A dilute Al solute in face-centered cubic Mg was studied in ML-r2SCAN meta-GGA, where its enthalpy of solution from the pure element equals -0.1 eV.